Formula	Symmetry	Case	Method	Remark	Result
NdCuO2	R-3m	(01-18) surface	ML-r²SCAN	4f levels left out	ionisation energy 4.20 eV
AlAgCs2F6	Fm-3m	-	ML-r²SCAN	-	m_e* 0.53 m_0
Ag(111)/CaS(100) Schottky contact	-	-	ML-r2SCAN+rVV10 with HSE06 band edges	this method failed a lab check	n-type Schottky barrier 1.05 eV
CaSnO3/PbTi0.25Ge0.75O3 heterojunction, (001) orientation, at the in-plane lattice constant of Ba0.5Sr0.5TiO3	-	-	an ML model of a dielectric-dependent hybrid with spin–orbit coupling	this method failed a lab check	conduction band offset (PbTi0.25Ge0.75O3 relative to CaSnO3) -0.69 eV